Surrogate-model predictions

Calculations on substitutional W on the Hf sublattice next to a C_i interstitial in baddeleyite-type HfO2 with ML-HSE06 (remark: shallow levels aren't counted) yield a transition level above valence band (-1/-2) of 4.21 eV.